ML-r²SCAN predicts that SrSn2Ir5Pd6 in C2/m has a fractional change in magnetic moment per fractional change in volume of 4.7.
ML-r²SCAN predicts that Na4Ca3Si2N6 in C2/m (for T = 300 K) has a phonon frequency below which 90% of the heat is carried of 330 1/cm.
ML-r²SCAN gives Sm2NiRu5B2 in P4/mbm an absorption cross section per particle volume (C_abs/V) for a small sphere immersed in water, 700 to 1350 nm of 4.5 μm²/μm³.
ML-r²SCAN shifted to the HSE06 gap gives Mg2PCO5 in Imma an estimated blueshift of the absorption onset from the bandgap of 0.15 eV.
ML-r²SCAN+rVV10 with HSE06 band edges gives a H-on-O substitution in Ag2In2OS3 in C222 (growth conditions giving the lowest defect formation energy) (remark: further charges may be stable) a defect formation energy at the valence band maximum (q = +1) of 0.2 eV.
ML-r²SCAN predicts that V2AuN in P63/mmc has an interband imaginary permittivity ε″ at 2 eV of 27.
ML-r²SCAN + spin-orbit coupling gives C26H10F2N4Te2 in P-1 a r²SCAN bandgap including SOC of 0.4 eV.
ML-r²SCAN gives Ni2As in P4/nmm a Debye temperature from the mean phonon frequency of 320 K.